Note: every value here is a machine-learned estimate of the named method's result; none was calculated or measured. Some random noise has been added.

The relaxed separation work (lower of the values for leaving the impurity on the film or on the substrate) obtained with estimated r2SCAN+rVV10 for a film of Sn(100) on Pd2Si(11-21) (Fe2P type) with 5.6 C atoms per square nanometre at the interface (remark: this method has passed no lab check, and failed one on pairs that react) is about 1.67 J m-2.
The estimated r2SCAN+rVV10 functional places the relaxed adhesion energy (work per area to split the interface, minimized over which surface keeps the impurity) for a film of Ni(001) on PtCoO2(01-12) (delafossite type) with 5.1 atoms of H per square nanometre at the interface (remark: this method has passed no lab check, and failed one on pairs that react) at 2.9 J m-2.
In the estimated DFT-r2SCAN description of the Al3Sc(111)/SiO2(001) (α-cristobalite structure) stack with an amount of N equivalent to 0.60 ML between the layers (remark: not checked against measurements), the relaxed work of adhesion is about 2.18 J m-2.
Note that the estimated r2SCAN+rVV10 relaxed film-substrate work of separation for an overlayer of Nb(110) on TiN(001) (rock salt type) with F impurities at 1.3e15 cm⁻² at the buried interface (remark: this method has passed no lab check, and failed one on pairs that react) is 0.9 J m-2.
According to estimated DFT-r2SCAN, the work of separation for Pt(111) on SrF2(110) (fluorite type) with 9.9e14 atoms/cm² of S where the two meet (remark: not checked against measurements) equals 0.1 J m-2.
System: NiAl(110) on Y-terminated YB2(0001) (aluminium diboride type) with F at 9.6 atoms per nm² where the two meet (remark: this method has passed no lab check, and failed one on pairs that react); functional: estimated r2SCAN+rVV10; relaxed separation work: about 0.5 J m-2.
Our estimated DFT-r2SCAN estimate of the work of separation for an interface holding Cl at 2/3 monolayer coverage between Au(001) and Ga2O3(010) (β-gallia structure) (remark: not checked against measurements) is 0.0 J m-2.
Estimated relaxed work of separation for the Sb(0001)/W2B(101) (CuAl2 type) junction incorporating 1.67 ML of F (remark: this method has passed no lab check, and failed one on pairs that react) (estimated r2SCAN+rVV10): 0.30 J m-2.
For the Ag(001)/PtCoO2(01-12) (delafossite type) junction incorporating an amount of Al equivalent to 0.90 ML (remark: not checked against measurements), the estimated DFT-r2SCAN work of separation after relaxation is 1.8 J m-2.
In estimated r2SCAN+rVV10, the relaxed work of separation (impurity left on the energetically preferred surface) associated with the interface between Ru(0001) and Y2SiO5(-111) (X2 oxyorthosilicate type) containing 4.0 atoms of Cr per square nanometre (remark: this method failed a lab check: a work of adhesion's change between two substrates) is 2.0 J m-2.
Using estimated r2SCAN+rVV10, we find that the work of separation after relaxation for Au(001)/Li2O(110) (antifluorite type) with 7.9e14 atoms/cm² of S between film and substrate (remark: this method failed a lab check: a work of adhesion's change between two substrates) is 1.28 J m-2.
Here the relaxed separation energy per unit area for CaF2(111) (fluorite type) covered first with S at a coverage of 0.58 ML and then with Pt3Sn(111) (remark: this method failed a lab check: a work of adhesion's change between two substrates) is given by estimated r2SCAN+rVV10 as 0.34 J m-2.
Here the relaxed work of separation (impurity left on the energetically preferred surface) for Pd(111) bonded to VB(111) (CrB type) with F at a coverage of 0.88 ML in between (remark: not checked against measurements) is given by estimated DFT-r2SCAN as about 0.3 J m-2.
